Output of a DFT surrogate for known or invented materials (not first-principles results).

ML-r²SCAN+U run on triclinic C30H24CoN4O8 (space group P-1), neutral oxygen vacancy (V(O)), O-rich finished: energy of formation = 3.40 eV
ML-DFT-r2SCAN run on orthorhombic titanium thorium oxide TiThO4 (space group Pmn2_1), neutral oxygen vacancy (V(O)), O-rich finished: energy of formation = 5.93 eV
ML-DFT-r2SCAN run on stannite-type Cu2HgS4Sn, neutral copper vacancy (V(Cu)), Cu-rich finished: energy of formation = 0.64 eV
ML-r²SCAN+U run on CaPbV2O8 (space group C2), neutral O vacancy, O-rich finished: energy of formation = 1.24 eV